Compound	Method	Valence band offset E_v(CdSnAs2) − E_v(Si) [eV]
tetragonal cadmium tin arsenide (100) on cubic silicon(110), lattice match 3	ML-r2SCAN+rVV10 with HSE06 band edges	0.16